At the ML-DFT (r2SCAN) level, a (100) slab of C₃Nb₄S (Pm3̄m, No. 221) shows a nitrogen adsorption energy calculated with the r²SCAN functional of -0.3 eV.